Predictions of a model fitted to DFT for real and hypothetical materials.

When a (211) slab of La3Hf2TiMn3Si5 [P4/mbm, #127] is calculated with ML-r²SCAN, the electron work function is 3.5 eV.
We ran ML-r²SCAN on a (10-11) slab of Y5V9O6 [P6_3/mmc, #194] and found that its surface energy is 1.7 J m⁻².
We ran ML-r2SCAN+rVV10 on Pnma NiGe(011) on P4/mmm MnPd(110) (remark: this method failed a lab check) and found that its work of separation (WoS) is 2.7 J m⁻².
When P at the S position (P_S) in Li2S [Fm-3m, #225] is calculated with ML-r2SCAN with HSE06 band edges (remark: further charges may be stable), the (0/-) level relative to the valence band maximum is 2.0 eV.
When a neutral vacant Ti site (Va_Ti) in Hf3Ti2Al3 [P6_3/mcm, #193] (Ti-rich chemical potentials) is calculated with ML-r²SCAN, the formation enthalpy is 2.7 eV.
We ran ML-HSE06 with spin-orbit coupling where it matters on KCuHgS2 [P2/c, #13] (carriers: both) and found that its electron effective mass is 0.5 m_0.
We ran ML-r²SCAN on Mg3InTe4 [Pm-3m, #221] and found that its intrinsic resistivity at 300 K is 42 micro-ohm cm.
When ordered YTa0.5Nb0.5Al [P-4m2, #115] is calculated with ML-r²SCAN, the plasma energy ħω_p is 2.9 eV.